Machine-learning estimates, not calculations

* γ-Ni(100)/SiO₂(100) (P4₁2₁2) stack: ML-r²SCAN+rVV10 (remark: this method failed a lab check: work of separation) interfacial work of separation 2.33 J/m^2
* Mn5Si3-type Ti₅Si₃(10-10)/cubic Nb₃Ge(100) stack: ML-r²SCAN+rVV10 interfacial work of separation 3.96 J/m^2
* tetragonal Mn₂Au(110)/orthorhombic AlInN₂(100) [wurtzite (11-20)] stack: ML-r²SCAN+rVV10 (remark: this method failed a lab check: work of separation) interfacial work of separation 2.05 J/m^2
* H-phase Ti₂AlN(0001)/cubic TaIr₃(110) stack: ML-r²SCAN+rVV10 interfacial work of separation 5.97 J/m^2
* GaSe(0001) (P6₃/mmc)/tetragonal ZnCN₂(110) stack: ML-r²SCAN+rVV10 interfacial work of separation 0.26 J/m^2
* full-Heusler Co₂FeSi(110)/orthorhombic SrN₆(113) stack: ML-r²SCAN+rVV10 (remark: this method failed a lab check: work of separation) interfacial work of separation 0.75 J/m^2
* P-3m1 Sb2Te(0001) on I4/mcm Fe2B(001): ML-r²SCAN+rVV10 interfacial work of separation 2.12 J/m^2
* tetragonal V₃B₂(110)/cubic ZrRh₃(100) stack: ML-r²SCAN+rVV10 interfacial work of separation 5.64 J/m^2
* Cmcm Pd3Te2(021) on Pbam Ru5Si3(100): ML-r²SCAN+rVV10 interfacial work of separation 2.94 J/m^2
* B1 KF(100)/cubic PbSe(110) stack: ML-r²SCAN+rVV10 interfacial work of separation 0.27 J/m^2
* cubic PbSe(110)/rhombohedral LaAlO₃(10-14) stack: ML-r²SCAN+rVV10 interfacial work of separation 0.68 J/m^2
* trigonal Li₂CeP₂(0001)/hexagonal Li₃P(0001) stack: ML-r²SCAN+rVV10 interfacial work of separation 1.09 J/m^2
* Pm-3m ScAl3(111) on I4/mcm Nb5Si3(101): ML-r²SCAN+rVV10 interfacial work of separation 3.13 J/m^2
* wurtzite-derived Zn₂PN₃(100)/trigonal GeO₂(10-10) stack: ML-r²SCAN+rVV10 interfacial work of separation 2.35 J/m^2
* orthorhombic LaRh(001)/tetragonal LaCuOSe(102) stack: ML-r²SCAN+rVV10 (remark: this method failed a lab check: work of separation) interfacial work of separation 1.53 J/m^2
* Fm-3m NbN(100) on P42/mnm MnO2(100): ML-r²SCAN+rVV10 (remark: this method failed a lab check: work of separation) interfacial work of separation 2.47 J/m^2
* fcc Cu(111)/orthorhombic Ag₅SbS₄(010) stack: ML-r²SCAN+rVV10 (remark: this method failed a lab check: work of separation) interfacial work of separation 1.49 J/m^2
* monoclinic TaAs₂(20-1)/B1 LuN(100) stack: ML-r²SCAN+rVV10 (remark: this method failed a lab check: work of separation) interfacial work of separation 1.3 J/m^2
* Cmcm TaB(111) on I4/mmm Y2BiO2(101): ML-r²SCAN+rVV10 interfacial work of separation 1.98 J/m^2
* monoclinic CuAl(11-2)/L12 Ni₃Si(110) stack: ML-r²SCAN+rVV10 interfacial work of separation 4.47 J/m^2
* P63mc ZnO(10-10) on Pcca BiGaO3(010): ML-r²SCAN+rVV10 interfacial work of separation 0.68 J/m^2
* cubic Pd₃Sn(100)/cubic GaP(110) stack: ML-r²SCAN+rVV10 (remark: this method failed a lab check: work of separation) interfacial work of separation 2.49 J/m^2
* TiSi₂(111) (Fddd)/monoclinic Pt₃Si(110) stack: ML-r²SCAN+rVV10 interfacial work of separation 3.43 J/m^2
* P63mc CdSe(10-10) on Fm-3m LiI(100): ML-r²SCAN+rVV10 interfacial work of separation 0.32 J/m^2